Machine-learning estimates, not calculations

* Pm-3m BaSnO3(100) on Pm-3m KMgH3(110): ML-r2SCAN+rVV10 W_sep 1.27 J m⁻²
* Fdd2 Sr3P4(100) on I4/mmm Ba2SnO4(001): ML-r2SCAN+rVV10 W_sep 0.57 J m⁻²